All results below come from a machine-learned surrogate that estimates what the named method would give; none is a calculation or measurement. Some random noise has been added.

With ML-predicted HSE, the full dissociation energy (cost of separating the cluster into a vacancy and individual dopants, all neutral) for the PIn3V cluster in diamond-cubic germanium is 3.9 eV.
Q: What is the ML-predicted HSE E_bind (neutral defects, energy released on pairing) for the Ni(i)–Hf(i) pair in zinc-blende SiGe (an ordered alloy)? A: about 1.2 eV.
In ML-predicted HSE, the total association energy (energy released when the vacancy and all dopants come together, all species neutral) associated with the dopant-decorated vacancy Te3BV in diamond cubic silicon (Fd-3m) is 9.5 eV.
For a system consisting of the Pd_W-Sc_i associate in 2H-WSe2, the ML-predicted HSE association energy (positive if bound) for neutral defects is about 2.1 eV.
For Pt(111) in contact with LiCl(110) (rock salt structure) across an interface containing a sheet density of 1.2e15 Al atoms per cm² (remark: this method failed a lab check: a work of adhesion's change between two substrates), we find the ML-predicted r²SCAN+rVV10 relaxed separation work (lower of the values for leaving the impurity on the film or on the substrate) to be 0.5 J/m2.
Based on ML-predicted HSE, the cumulative binding energy for a vacancy with one C and one Zn on neighbouring lattice sites in Si (remark: all defects neutral) is estimated at about 2.7 eV.
For a cadmium–vacancy defect pair (Cd_Ce–Vac_Ce) in fluorite CeO2, the binding energy (positive if they attract) (between neutral defects) at the ML-predicted HSE level of theory is about -0.53 eV.
Within the ML-predicted r²SCAN+rVV10 approximation, the work of separation after relaxation for the Bi(0001)/Ti₂N(111) (anti-rutile structure) junction incorporating Al impurities at 9.3e14 cm⁻² (remark: this method has passed no lab check, and failed one on pairs that react) takes the value 1.2 J/m2.
The ML-predicted HSE number for the binding energy (neutral defects, energy cost of separating the pair) of an interstitial Ni atom paired with an interstitial Cl atom in cubic BAs (No. 216) is 1.2 eV.
The ML-predicted HSE prediction for the complex binding energy (neutral defects, positive if bound) of the W–Sr complex (W_C–Sr_C) in C (No. 227) is about 2.4 eV.
[ML-predicted HSE] The association energy (neutral defects, > 0 is attractive) for Bi substituting for Ge neighboring Sc substituting for Ge in zinc-blende Si$_{0.5}$Ge$_{0.5}$ (an ordered alloy) is about 1.26 eV.
